Machine-learning estimates, not calculations

1. hexagonal YB2(10-11)/tetragonal Fe2B(101) interface: estimated r2SCAN+rVV10 W_sep 2.89 J/m^2
2. cubic LaPb3(110)/monoclinic Cu2GeSe3(010) interface: estimated r2SCAN+rVV10 (remark: this method failed a lab check: work of separation) W_sep 1.3 J/m^2